A fitted model's guesses for materials that may not exist (not simulated directly):

Calculations on the (010) surface of BaGdZn2Sn2 (P21/c) with ML-r2SCAN yield an electron work function of 3.35 eV. With ML-PBEsol, we obtain for a (023)-oriented surface of tantalum boride (Ta16B15) (#63) an electron work function of 4.61 eV. Calculations on a (0001)-oriented surface of iron silicide (Fe5Si3) (#193) with ML-r2SCAN yield an electron work function of 4.02 eV. Calculations on a (10-10)-oriented surface of intermetallic LaZn2Al3 (#191) with ML-r2SCAN yield an electron work function of 3.36 eV. Calculations on the (31-2) surface of Ta2Ti3NO6 (C2/m) with ML-r2SCAN yield an electron work function of 3.04 eV. Calculations on the (112) surface of NaZr2Sb3 (P-4m2) with ML-r2SCAN+rVV10 yield an electron work function of 4.12 eV. Calculations on the (001) surface of Ag3Zn (Pmmn) with ML-RPBE yield an electron work function of 4.14 eV. With ML-r2SCAN+rVV10, we obtain for the (110) surface of La3BiC (Pm-3m) an electron work function of 2.46 eV.